Machine-learning estimates, not calculations

According to estimated r²SCAN+rVV10, a body-centered tetragonal In (101)/hexagonal ZrNi3 (0001) junction has an interfacial work of separation of 2.81 J/m².
At the estimated r²SCAN+rVV10 level, P-6m2 WN(0001) on Pm-3m TmAu(111) shows an interfacial work of separation of 4.57 J/m².
At the estimated r²SCAN+rVV10 level, a cubic HfRu (100)/trirutile MgTa2O6 (100) junction (remark: this method failed a lab check: work of separation) shows an interfacial work of separation of 2.44 J/m².
According to estimated r²SCAN+rVV10, a cubic ZrN (100)/orthorhombic SrNbO3 (100) junction has an interfacial work of separation of 1.94 J/m².
At the estimated r²SCAN+rVV10 level, a fcc Ni (111)/orthorhombic CsCuO (110) junction (remark: this method failed a lab check: work of separation) shows an interfacial work of separation of 0.54 J/m².
According to estimated r²SCAN+rVV10, Al (001) in contact with Sn-terminated SrSnO3 (010) (remark: this method failed a lab check: a work of adhesion's change between two substrates) has an interfacial work of separation of 2.3 J/m².
At the estimated r²SCAN+rVV10 level, a bcc Na (110)/orthorhombic IrSi (010) junction shows an interfacial work of separation of 1.65 J/m².
At the estimated r²SCAN+rVV10 level, Ce(001) on Sr-ended SrHfO3(101) (orthorhombic perovskite structure) (remark: this method failed a lab check: a work of adhesion's change between two substrates) shows an interfacial work of separation of 1.27 J/m².
At the estimated r²SCAN+rVV10 level, a cubic V3Si (110)/cubic SiGe (110) junction (remark: this method failed a lab check: work of separation) shows an interfacial work of separation of 4.49 J/m².
According to estimated r²SCAN+rVV10, P42/nmc HfO2(001) on Pnnm FeP2(101) has an interfacial work of separation of 1.21 J/m².
According to estimated r²SCAN+rVV10, a cubic YSe (100)/hexagonal TaB2 (0001) junction has an interfacial work of separation of 2.68 J/m².
According to estimated r²SCAN+rVV10, a tetragonal Ba2ZnN2 (001)/zinc-blende ZnTe (110) junction has an interfacial work of separation of 0.58 J/m².
According to estimated r²SCAN+rVV10, a trigonal Ti3O (0001)/hexagonal YCu5 (0001) junction has an interfacial work of separation of 4.35 J/m².
According to estimated r²SCAN+rVV10, P-421c Pd4Se(110) on Fm-3m Pt(100) has an interfacial work of separation of 3.89 J/m².
According to estimated r²SCAN+rVV10, a tetragonal FePt (100)/tetragonal Cu2CdSiTe4 (110) junction (remark: this method failed a lab check: work of separation) has an interfacial work of separation of 2.24 J/m².
At the estimated r²SCAN+rVV10 level, Sr (001) in contact with quartz-type SiO2 (0001) (remark: this method failed a lab check: a work of adhesion's change between two substrates) shows an interfacial work of separation of 0.32 J/m².